PbBrF [#191]; ML-r2SCAN; predicted band gap E_g 3.37 eV
Mg3Zn2BiRh3Au3 [Pmmm]; ML-r2SCAN; plasma energy ħω_p 4.70 eV
Al0.6B0.4S1.5/4H-SiC stack; ML-r2SCAN with hybrid band edges (remark: a learned potential made the glass; this method failed a lab check); ΔE_c (Al0.6B0.4S1.5 relative to 4H-SiC) 1.31 eV
BaYZn2MoO6 [#47]; ML-HSE06; predicted band gap E_g 1.51 eV
Zn(0001) on WO3(−101) (monoclinic tungsten trioxide structure); ML-r2SCAN+rVV10 with HSE06 band edges; n-type barrier height 0.11 eV
W(111)/1L SnSe; ML-r2SCAN+rVV10 with HSE06 band edges (remark: this method failed a lab check); n-type barrier height 0.72 eV
In0.125Ga0.875N/In0.0625Al0.9375N heterojunction (substrate: Al0.8125Ga0.1875N(0001)); ML-HSE06 + spin-orbit coupling (remark: this method failed a lab check); electron barrier from In0.125Ga0.875N into In0.0625Al0.9375N 1.37 eV
ZnO(000-1) with a Sc overlayer; ML-r2SCAN with HSE06 band edges (remark: this method failed a lab check); n-type barrier height -0.10 eV
RbBa4P3 [Aea2]; ML-HSE06; predicted band gap E_g 1.25 eV
Ac2MnO2Se2 [#115]; ML-r2SCAN; predicted band gap E_g 2.33 eV
NaRhZrS4 [#74]; ML-r2SCAN and PBEsol+U; static dielectric constant κ 17.2
ordered Mg0.5Zn0.5Se [#156], Al substituting for Mg (Al_Mg), at the chemical potential limit most favorable to the defect; ML-r2SCAN+rVV10 with HSE06 band edges (remark: further charges may be stable); E_form (E_F at midgap) -0.53 eV